Every entry in this file is a machine-learned estimate of what the listed functional would return, not a calculated or measured result. Some random noise has been added.

What does estimated r2SCAN give for the segregation energy per atom (most stable interface position minus a position inside the semiconductor) of P on the Si sublattice located at the SiGe(110)/Ni boundary (remark: an idealized interface)? -0.91 eV.
In estimated r2SCAN, the relaxed work of adhesion associated with Al(001) in contact with LiF(001) (rock salt structure) across an interface containing F at 14.1 atoms per nm² (remark: not checked against measurements) is 0.6 J m⁻².
For the C-Se pair (C_Al–Se_O) in rhombohedral LaAlO3 (#167), the complex binding energy (neutral defects, energy cost of separating the pair) at the estimated HSE06 level of theory is 1.51 eV.
Question: For a cluster of four Mg substituted next to a vacancy in diamond-cubic Ge after capturing one vanadium atom in an interstitial position, what is the capture energy (drop in energy on adding one neutral interstitial to the neutral cluster) in estimated HSE06? Answer: about 2.5 eV.
The estimated r2SCAN number for the dopant segregation energy (positive if the dopant prefers the semiconductor interior to every interface site) of an interstitial Cu atom located at the Si(110)/YZn3 (relaxed from COD 2106397) boundary (remark: an idealized interface) is about -1.08 eV.
As for the Bi-W pair (Bi(O)–Wᵢ) in monoclinic ZrO₂ (No. 14), the binding energy Eb for neutral defects (energy released on pairing) with estimated HSE06 comes out at 2.6 eV.
